# Predictions of a model fitted to DFT for possibly hypothetical materials (not simulated directly)

ML-r2SCAN meta-GGA gives a neutral vacant Ag site in cubic Sc-Fe-Ag compound Sc₇Fe₁₂Ag₅ (space group P-43m, cubic) a total magnetic moment change ΔM upon vacancy formation of -0.026 Bohr magnetons.